crystal  symmetry  theory  estimated E$_{gap}$ [eV]
GeORb$_2$SSe  C2/m  ML-GW (G₀W₀@r2SCAN)  4.82
AgS$_3$SrYb  C2/m  ML-HSE06  1.03